Neural-network predictions for real and hypothetical materials (not first-principles results)

crystal  symmetry  method  states at Fermi level [per eV per atom]
Mn2Al3Ni7  Fmmm, no. 69  ML-r²SCAN  0.44
Ni11Sb  P-3m1, no. 164  ML-r²SCAN  1.2
La4Al6Fe9Ge3O8  P63/mmc, no. 194  ML-r²SCAN  0.22
WRuGa  P-62m, no. 189  ML-r²SCAN  0.49
Hf4TiC5  R-3m, no. 166  ML-r²SCAN  0.13
Al5Ni  P-62m, no. 189  ML-r²SCAN  0.32
YZrCr4C3  R-3m, no. 166  ML-r²SCAN  0.45
Sc2Ni6Si9Sn  P6/mmm, no. 191  ML-r²SCAN  0.32